At the ML-r2SCAN+rVV10 shifted to the HSE06 gap level, Ni(PF₆)₂ [P1̄, #2] shows a RI (long-wavelength limit) of 1.428.

According to ML-r2SCAN+U shifted to the HSE06 gap, Na₂CdNiF₆ [R3, #146] has a RI (long-wavelength limit) of 1.475.

According to ML-r2SCAN+rVV10 shifted to the HSE06 gap, P₈H₁₆HgN₆Te₂ [R3m, #160] has a RI (long-wavelength limit) of 2.13.

According to ML-r2SCAN+rVV10 shifted to the HSE06 gap, C₄H₃AgN₂O [P2₁/c, #14] has a RI (long-wavelength limit) of 1.93.

According to ML-r2SCAN+rVV10 shifted to the HSE06 gap, C₁₂H₁₇BrN₃O₆ [Amm2, #38] has a RI (long-wavelength limit) of 1.73.

According to ML-r2SCAN+rVV10 shifted to the HSE06 gap, Na6CdP4Br14Cl6 [P4/mmm] has a RI (long-wavelength limit) of 1.99.

According to ML-r2SCAN+rVV10 shifted to the HSE06 gap, K3Lu2Cl9 [R-3c] has a RI (long-wavelength limit) of 1.70.

According to ML-r2SCAN shifted to the HSE06 gap, Cs₂KMg₂F₇ [I4/mmm, #139] has a RI (long-wavelength limit) of 1.476.

According to ML-r2SCAN+U shifted to the HSE06 gap, CuFeNbO₄F₂ [Pm, #6] has a RI (long-wavelength limit) of 2.02.

According to ML-r2SCAN shifted to the HSE06 gap, TlBiF₄ [C2/c, #15] has a RI (long-wavelength limit) of 1.85.

At the ML-r2SCAN+rVV10 shifted to the HSE06 gap level, CaBa₂Br₆ [C2/m, #12] shows a RI (long-wavelength limit) of 1.80.

According to ML-r2SCAN+rVV10 shifted to the HSE06 gap, BaYAgTe₂S [Cmcm, #63] has a RI (long-wavelength limit) of 2.71.